Rough figures, taken from calculations and perturbed at random

crystal, space group, system, method, remark, result
bixbyite In2O3, -, C on O's site next to interstitial H, approximate HSE06, the host may rearrange around C_O–H_i(+5); C_O–H_i(+5) may not be converged; C_O(+6) may not be converged, pair binding energy for a Fermi level at mid-gap -1.63 eV
monoclinic ZrO2, -, nearest-neighbor pair of substitutional strontium on the zirconium sublattice and germanium replacing a zirconium atom, approximate HSE06, the host may rearrange around Ge_Zr–Sr_Zr(+1); a lower state of Ge_Zr–Sr_Zr(+1) may be missing; the host may rearrange around Sr_Zr(0), complex binding energy for total charge +1 0.59 eV
wurtzite AlN, -, complex of O in place of one N atom and Zn replacing an Al atom, approximate HSE06, -, binding energy evaluated at the conduction band's bottom 0.38 eV
hexagonal La2O3, -, N_O-V_O complex, approximate HSE06, the host may rearrange around N_O–v_O(+8); N_O–v_O(+8) may not be converged; N_O(+6) may not be converged; a level of N_O–v_O may be missing, binding energy (attraction positive) for N_O(+6) + v_O(+2) → N_O–v_O(+8) -0.85 eV
wurtzite GaN, P63mc, P_N-V_N pair, approximate HSE06, -, binding energy at E_F = the conduction band's bottom 0.94 eV
C, Fd-3m, Ge on the C site beside substitutional Be on the C sublattice, approximate HSE06, -, pair binding energy (Be_C(-2) + Ge_C(0) → Be_C–Ge_C(-2)) -1.24 eV
beta-Ga2O3, C2/m, N substituting for O next to N in place of one O atom, approximate HSE06, -, Fermi-level-dependent binding energy at the host's own trapped hole's level -1.23 eV
InGaZnO4, P2/m, "W_In-H_i complex, an ordered alloy", approximate HSE06, -, binding energy for all-neutral constituents -0.25 eV
θ-Al2O3, -, Ga_Al-V_Al complex, approximate HSE06, -, defect-pair binding energy for Ga_Al(0) + v_Al(-1) → Ga_Al–v_Al(-1) -0.08 eV
zinc-blende GaAs, -, Mg_Ga-Se_As pair, approximate HSE06, -, binding energy in the neutral charge state 1.61 eV
monoclinic HfO2, P21/c, Y on the Hf sublattice and N at a site normally held by O side by side, approximate HSE06, the host may rearrange around N_O–Y_Hf(+5); N_O–Y_Hf(+5) may not be converged; N_O(+5) may not be converged, binding energy (positive if they attract) (N_O(+5) + Y_Hf(0) → N_O–Y_Hf(+5)) 1.37 eV
3C-SiC, F-43m, single C atom replacing Si with the C-on-Si substitution as its nearest neighbour, approximate HSE06, -, fixed-charge binding energy (q = 0) 0.03 eV